# A fitted model's guesses for materials that may not exist

- ordered Cs3Tl2Br1.5Cl7.5 (P2_1/c): ML-r2SCAN and r2SCAN+rVV10 static k value 7.9
- KPbCu4Br7 (F-43m): ML-r2SCAN+rVV10 bulk elastic modulus 33.0 GPa
- Al0.3125Ga0.6875As0.75P0.25/In0.75Ga0.25P on InP(110): ML-HSE06 with spin–orbit coupling (remark: this method failed a lab check) ΔEc (In0.75Ga0.25P relative to Al0.3125Ga0.6875As0.75P0.25) -0.12 eV
- Zr2MnPd (Pmma): ML-DFT (r2SCAN) modulus of elasticity in shear 39.0 GPa